According to ML-r2SCAN with HSE06's shift, melt-quenched amorphous Se-As-Ge-Te (25 at.% As, 21 at.% Ge and 11 at.% Te, balance Se) (remark: a learned potential made the glass; this method failed a lab check) has a predicted Tauc gap of 1.20 eV. According to ML-r2SCAN with HSE06's shift, melt-quenched amorphous Bi-Al-O (cation ratio Bi:Al = 58:42) (remark: a learned potential made the glass; this method failed a lab check) has a predicted Tauc gap of 3.45 eV. At the ML-r2SCAN with HSE06's shift level, melt-quenched amorphous Sb-S-Si (34 at.% S and 31 at.% Si, balance Sb) (remark: a learned potential made the glass; this method failed a lab check) shows a predicted Tauc gap of 0.85 eV. At the ML-r2SCAN with HSE06's shift level, melt-quenched amorphous Te-Ti-Sb-Si (35 at.% Ti, 15 at.% Sb and 7 at.% Si, balance Te) (remark: a learned potential made the glass; this method failed a lab check) shows a predicted Tauc gap of 1.40 eV. According to ML-r2SCAN with HSE06's shift, melt-quenched amorphous hafnium gallium oxide (Hf<sub>0.78</sub>Ga<sub>0.22</sub>O<sub>1.89</sub>) (remark: a learned potential made the glass; this method failed a lab check) has a predicted Tauc gap of 5.30 eV. According to ML-r2SCAN with HSE06's shift, melt-quenched amorphous aluminum magnesium silicon potassium oxide (Mg/(Al+Mg+Si+K) = 0.3, Si/(Al+Mg+Si+K) = 0.15, K/(Al+Mg+Si+K) = 0.11) (remark: a learned potential made the glass; this method failed a lab check) has a predicted Tauc gap of 5.22 eV. According to ML-r2SCAN with HSE06's shift, melt-quenched amorphous SiBON (35.2 at.% Si, 1.9 at.% B, 42.1 at.% O and 20.8 at.% N) (remark: a learned potential made the glass; this method failed a lab check) has a predicted Tauc gap of 5.39 eV. According to ML-r2SCAN with HSE06's shift, melt-quenched amorphous tungsten phosphorus niobium oxide (P/(W+P+Nb) = 0.31, Nb/(W+P+Nb) = 0.24) (remark: a learned potential made the glass; this method failed a lab check) has a predicted Tauc gap of 3.99 eV. According to ML-r2SCAN with HSE06's shift, melt-quenched amorphous tantalum yttrium phosphorus sodium oxide (Y/(Ta+Y+P+Na) = 0.37, P/(Ta+Y+P+Na) = 0.09, Na/(Ta+Y+P+Na) = 0.05) (remark: a learned potential made the glass; this method failed a lab check) has a predicted Tauc gap of 5.00 eV. At the ML-r2SCAN with HSE06's shift level, melt-quenched amorphous Si-Te (41 at.% Te, balance Si) (remark: a learned potential made the glass; this method failed a lab check) shows a predicted Tauc gap of 1.06 eV. At the ML-r2SCAN with HSE06's shift level, melt-quenched amorphous silicon aluminum niobium calcium oxide (Al/(Si+Al+Nb+Ca) = 0.28, Nb/(Si+Al+Nb+Ca) = 0.18, Ca/(Si+Al+Nb+Ca) = 0.09) (remark: a learned potential made the glass; this method failed a lab check) shows a predicted Tauc gap of 4.77 eV. According to ML-r2SCAN with HSE06's shift, amorphous Si88Co12 oxynitride with 84% N (remark: a learned potential made the glass; this method failed a lab check) has a predicted Tauc gap of 3.84 eV. According to ML-r2SCAN with HSE06's shift, melt-quenched amorphous Se-Si-As-Te (31 at.% Si, 11 at.% As and 9 at.% Te, balance Se) (remark: a learned potential made the glass; this method failed a lab check) has a predicted Tauc gap of 1.98 eV. At the ML-r2SCAN with HSE06's shift level, melt-quenched amorphous Sr-Mg-O (cation ratio Sr:Mg = 57:43) (remark: a learned potential made the glass; this method failed a lab check) shows a predicted Tauc gap of 3.95 eV. According to ML-r2SCAN with HSE06's shift, melt-quenched amorphous silicon yttrium oxide (Y/(Si+Y) = 0.41) (remark: a learned potential made the glass; this method failed a lab check) has a predicted Tauc gap of 6.42 eV. At the ML-r2SCAN with HSE06's shift level, melt-quenched amorphous tellurium titanium lead gallium oxide (Ti/(Te+Ti+Pb+Ga) = 0.34, Pb/(Te+Ti+Pb+Ga) = 0.14, Ga/(Te+Ti+Pb+Ga) = 0.08) (remark: a learned potential made the glass; this method failed a lab check) shows a predicted Tauc gap of 3.67 eV. At the ML-r2SCAN with HSE06's shift level, melt-quenched amorphous Te-Sn-As-Ge (9 at.% Sn, 9 at.% As and 5 at.% Ge, balance Te) (remark: a learned potential made the glass; this method failed a lab check) shows a predicted Tauc gap of 0.41 eV. At the ML-r2SCAN with HSE06's shift level, amorphous Ta86Mg14 oxide (remark: a learned potential made the glass; this method failed a lab check) shows a predicted Tauc gap of 4.70 eV. According to ML-r2SCAN with HSE06's shift, melt-quenched amorphous aluminum silicon hafnium oxide (Si/(Al+Si+Hf) = 0.19, Hf/(Al+Si+Hf) = 0.11) (remark: a learned potential made the glass; this method failed a lab check) has a predicted Tauc gap of 6.07 eV. According to ML-r2SCAN with HSE06's shift, melt-quenched amorphous Se-Ge-P (18 at.% Ge and 9 at.% P, balance Se) (remark: a learned potential made the glass; this method failed a lab check) has a predicted Tauc gap of 1.69 eV. At the ML-r2SCAN with HSE06's shift level, melt-quenched amorphous Ti-Te-O (cation ratio Ti:Te = 61:39) (remark: a learned potential made the glass; this method failed a lab check) shows a predicted Tauc gap of 3.65 eV. According to ML-r2SCAN with HSE06's shift, amorphous Ga23S32Se45 (remark: a learned potential made the glass; this method failed a lab check) has a predicted Tauc gap of 1.49 eV. At the ML-r2SCAN with HSE06's shift level, amorphous Ga49Sb11Ge10Te30 (remark: a learned potential made the glass; this method failed a lab check) shows a predicted Tauc gap of 0.63 eV. According to ML-r2SCAN with HSE06's shift, melt-quenched amorphous strontium silicon oxide (Sr<sub>0.93</sub>Si<sub>0.07</sub>O<sub>1.07</sub>) (remark: a learned potential made the glass; this method failed a lab check) has a predicted Tauc gap of 3.80 eV. At the ML-r2SCAN with HSE06's shift level, melt-quenched amorphous titanium tungsten oxide (Ti<sub>0.8</sub>W<sub>0.2</sub>O<sub>2.2</sub>) (remark: a learned potential made the glass; this method failed a lab check) shows a predicted Tauc gap of 3.96 eV. According to ML-r2SCAN with HSE06's shift, melt-quenched amorphous hafnium zirconium boron oxide (Zr/(Hf+Zr+B) = 0.2, B/(Hf+Zr+B) = 0.2) (remark: a learned potential made the glass; this method failed a lab check) has a predicted Tauc gap of 5.39 eV. According to ML-r2SCAN with HSE06's shift, melt-quenched amorphous Y-doped Al<sub>2</sub>O<sub>3</sub> (4 cation % Y) (remark: a learned potential made the glass; this method failed a lab check) has a predicted Tauc gap of 5.67 eV. According to ML-r2SCAN with HSE06's shift, melt-quenched amorphous ZrAlON (33.5 at.% Zr, 6.4 at.% Al, 27 at.% O and 33.1 at.% N) (remark: a learned potential made the glass; this method failed a lab check) has a predicted Tauc gap of 3.01 eV. At the ML-r2SCAN with HSE06's shift level, melt-quenched amorphous Si-Hf-K-Se (36 at.% Hf, 18 at.% K and 4 at.% Se, balance Si) (remark: a learned potential made the glass; this method failed a lab check) shows a predicted Tauc gap of 2.28 eV. At the ML-r2SCAN with HSE06's shift level, melt-quenched amorphous silicon yttrium oxide (Y/(Si+Y) = 0.27) (remark: a learned potential made the glass; this method failed a lab check) shows a predicted Tauc gap of 6.58 eV. According to ML-r2SCAN with HSE06's shift, amorphous Hf-Zr-La-O-N (cation ratio Hf:Zr:La = 52:38:10, N/(N+O) = 0.41) (remark: a learned potential made the glass; this method failed a lab check) has a predicted Tauc gap of 3.26 eV. According to ML-r2SCAN with HSE06's shift, melt-quenched amorphous NbHfBaON (14.8 at.% Nb, 12.6 at.% Hf, 9.6 at.% Ba, 45.4 at.% O and 17.6 at.% N) (remark: a learned potential made the glass; this method failed a lab check) has a predicted Tauc gap of 3.47 eV.